Estimates, from a fitted model

Columns: ML-estimated forbidden gap [eV]; ML-estimated formation enthalpy [eV/at.]; ML-estimated bulk modulus B [GPa]
RbSe: 1.89 -1.1 16.3
K<sub>2</sub>AgSi<sub>2.98</sub>B<sub>0.02</sub>: 1.49 -0.11 25.1
Rb<sub>0.8</sub>K<sub>0.2</sub>Cl: 8.06 -2.2 17.0
Bi0.5Sb1.5Se3: 0.93 -0.26 35.3
Ag1 Br5 K1 Na3 O13: 3.37 -0.59 24.9
Ba1 Ca1 O6 W1 Zn1: 3.60 -2.7 136
ZnSnAs<sub>1.8</sub>P<sub>0.2</sub>: 0.78 -0.25 63
Ni0.73Zn0.27V2O6 (C2/m): 1.65 -2.1 94
RbCoW2O6: 1.79 -2.0 104
Cs2In3AgSe6 (C2/c): 1.84 -0.9 21.6
As2 Cl9 Cs3: 3.07 -1.5 12.8
Co1 Sb1 Te1: 0.26 -0.26 99
S2 Sn1 Tl1: 1.52 -0.46 25.6
Al1 Ba1 F1 S1: 1.96 -2.5 54
Ce1 Cs1 Se3 Zn1: 2.41 -1.7 23.4
Nd2Ge2Se7: 1.53 -1.2 44.0
Bi2 F8 Mg1 (P2<sub>1</sub>/c): 4.79 -2.7 58
Cs5 Er3 In6 Se16: 2.29 -1.3 21.6
Sn<sub>0.2</sub>Ti<sub>0.8</sub>O<sub>2</sub>: 3.13 -3.0 206
Lu<sub>0.23</sub>Nd<sub>0.77</sub>VO<sub>4</sub>: 3.55 -3.1 121
ErCrS3: 1.11 -1.6 97
Ga0.9Hg0.4Sb0.6Te0.1: 0.60 -0.16 49.9
potassium thiogallate: 3.65 -1.3 31.5
Bi3 Fe2 I1 Se7: 0.54 -0.35 32.2